Estimated by a model fitted to DFT

monoclinic HfO₂, complex of an interstitial iron atom and scandium at the hafnium position by surrogate HSE06 (remark: shallow levels aren't counted) → transition level above valence band (-2/-3) 5.67 eV
4H-SiC (P63mc), N on C's site next to Ru on C's site by surrogate HSE06 (remark: shallow levels aren't counted) → transition level above valence band (+2/+1) 1.59 eV